Machine-learning estimates for materials that may not exist

- SrPdIn in #12: ML-DFT (r2SCAN) ε2^inter(0.75 eV) 41
- PuO2 in #15: ML-r²SCAN+rVV10 and r²SCAN polaron mass for electrons 4.0 m₀